Machine-learning estimates, not calculations

{"formula": "β-Si3N4", "sg": "P63/m", "case": "nearest-neighbor pair of Sr on the Si site and a P_Si substitution", "xc": "surrogate HSE06", "remark": "shallow levels aren't counted", "transition level above valence band (0/-1) [eV]": 1.66}
{"formula": "polar orthorhombic HfO2", "sg": "Pca21", "case": "nearest-neighbour configuration of the P-on-O substitution and one Cu atom in an interstitial position", "xc": "ML-HSE06", "fixed-charge binding energy (q = +6) [eV]": -0.06}
{"formula": "4H-SiC", "sg": "P63mc", "case": "complex of silicon in place of one carbon atom and a chlorine interstitial", "xc": "surrogate HSE06", "pair binding energy for a Fermi level at the conduction band's bottom [eV]": 0.22}
{"formula": "cassiterite (SnO2)", "case": "complex of Ga substituting for Sn and substitutional Mg on the Sn sublattice", "xc": "surrogate HSE06", "remark": "shallow levels aren't counted", "-2/-3 ionization level above the VBM [eV]": 2.02}
{"formula": "θ-Al2O3", "case": "Sn replacing an Al atom next to a Be atom at an interstitial site", "xc": "surrogate HSE06", "binding energy (attraction positive) for Sn_Al(+1) + Be_i(+2) → Sn_Al–Be_i(+3) [eV]": -1.13}
{"formula": "zinc-blende GaAs", "case": "Li_Ga-Mg_Ga complex", "xc": "surrogate HSE06", "pair binding energy (Li_Ga(0) + Mg_Ga(-1) + h⁺ → Li_Ga–Mg_Ga(0)) [eV]": 0.28}
{"formula": "alpha-quartz SiO2", "case": "Al_Si substitution paired with Zn replacing a Si atom", "xc": "ML-estimated HSE06", "binding energy with the Fermi level at the valence band's top [eV]": 0.96}
{"formula": "TaN", "case": "F(Ta) diffusing via V(Ta), WC-type", "xc": "surrogate r2SCAN", "rate-limiting migration barrier [eV]": 3.47}
{"formula": "wurtzite AlN", "sg": "P63mc", "case": "extra Li atom between lattice sites paired with a single Ag atom replacing Al at nearest-neighbour distance", "xc": "surrogate HSE06", "energy lowering upon pairing, Ag_Al(0) + Li_i(+1) → Ag_Al–Li_i(+1) [eV]": 0.54}
{"formula": "cubic Sc2O3", "sg": "Ia-3", "case": "complex of an arsenic atom occupying a scandium site and niobium on the scandium site", "xc": "ML-estimated HSE06", "remark": "shallow levels aren't counted", "ε(-3/-4) − E_V [eV]": 5.62}
{"formula": "wurtzite GaN", "case": "Cr atom at an interstitial site beside substitutional W on the Ga sublattice", "xc": "surrogate HSE06", "binding energy (positive if they attract) (W_Ga(+1) + Cr_i(0) → W_Ga–Cr_i(+1)) [eV]": 1.16}
{"formula": "h-BN", "case": "Sn occupying one B site and F occupying one N site on neighbouring sites", "xc": "ML-estimated HSE06", "complex binding energy for total charge -1 [eV]": 3.28}
{"formula": "crystalline InGaZnO4, with Ga and Zn ordered in rows", "case": "complex of Ga occupying one Zn site and the Ga_O substitutional defect at nearest-neighbour separation", "xc": "estimated HSE06", "neutral-state association energy [eV]": 1.78}
{"formula": "ZB InP", "case": "Mo_In-F_i pair", "xc": "surrogate HSE06", "binding energy, neutral complex from neutral partners [eV]": 1.44}
{"formula": "HfZrO4", "case": "interstitial Mn atoms [0], ordered ferroelectric", "xc": "ML-estimated HSE06", "energy barrier for diffusion (excluding formation) [eV]": 1.91}
{"formula": "zinc-blende SiGe", "sg": "F-43m", "case": "C_Ge-Pd_Si complex, an ordered alloy", "xc": "ML-HSE06", "remark": "shallow levels aren't counted", "-1/-2 thermodynamic level (from VBM) [eV]": 1.04}